Formula & Symmetry & Case & Theory & Remark & Result \\
\hline
monoclinic NiNb$_2$O$_6$ (nickel niobate) & C2/c & T = 300 K & ML-r2SCAN+U & - & median mean free path of heat carriers 26.5 nm \\
triclinic NaDyBaWO$_6$ & P$\bar{1}$ & - & ML-r2SCAN+U and HSE06 & - & total infrared intensity 11059 km/mol \\
BaSnO$_3$(100)/NiO(100) heterostructure & - & - & ML-r2SCAN+rVV10 with HSE06 band edges & - & CBO (film − the substrate) -2.97 eV \\
orthorhombic Hf$_2$Ru$_5$Ga$_5$ & Pmmm & - & ML-r²SCAN & - & reflectance at a wavelength of 450 nm 48.4 % \\
trigonal HfRh$_4$Zn$_2$Ga & P312 & - & ML-r²SCAN & - & imaginary permittivity ε″ at 633 nm 21.0 \\
CuP2O6 & P21/c & - & ML-r²SCAN & - & frequency of the uppermost LO branch as q → 0 1320 cm^-1 \\
monoclinic CoO$_9$F$_{27}$ & C2/c & - & ML-r²SCAN & - & CB1–CB2 separation within the CBM spin channel 0.02 eV \\
ZrNiSn & F-43m & V on Sn's site, in the growth that favours it most & ML-r2SCAN with HSE06 band edges & further charges may be stable & defect formation energy at the valence band maximum (q = +2) 1.98 eV \\